About these data: all values are estimated by a machine-learned model of the named method and are neither calculated nor measured. Some random noise has been added.

The value we adopt for the surrogate HSE06 binding energy (cost of moving the two defects far apart, all species neutral) of the Sr-on-Ge substitution paired with an interstitial Au atom at nearest-neighbour distance in germanium is 2.1 eV.
Surrogate HSE06 | substitutional W on the Ge site in the first coordination shell of substitutional Ti in Ge | neutral complex binding energy | about 0.49 eV
The surrogate HSE06 pair binding energy (energy of the isolated neutral defects minus that of the neutral pair) for one N atom in an interstitial position and a single Cr atom replacing Si on neighbouring sites in Si (Fd-3m) is 2.5 eV.
The table lists the surrogate HSE06 binding energy of the added interstitial for a vacancy decorated with four C on adjacent substitutional sites in Si with a single Fe interstitial attached (remark: all defects neutral) as 1.18 eV.
The predicted binding energy (drop in energy from two distant neutral defects to one neutral pair) for Sc on the Ge sublattice in the first coordination shell of Ru on the Ge sublattice in SiGe, ordered as zinc blende (the real alloy is random), using surrogate HSE06, is 0.9 eV.
The surrogate HSE06 number for the vacancy-dopant cluster binding energy (amount by which the neutral cluster lies below all its isolated neutral parts) of a cluster of three C and one S substituted next to a vacancy in germanium is about 3.01 eV.
Within surrogate HSE06, the pair binding energy (neutral charge states, negative if unbound) for a complex of one Al atom in an interstitial position and the Ag_i defect at nearest-neighbour separation in SiGe comes to 0.7 eV.
If surrogate HSE06 is used for the Ga-on-Si substitution and the Sc_Si substitutional defect on neighbouring sites in SiGe, ordered as zinc blende (the real alloy is random) (remark: all defects neutral), the resulting binding energy is 0.5 eV.
We report the surrogate HSE06 binding energy (neutral pair relative to its separate neutral parts, positive if bound) for a pair of adjacent defects in SiGe, ordered as zinc blende (the real alloy is random) comprising the Ru-on-Si substitution and a single Ta atom replacing Si as 1.38 eV.
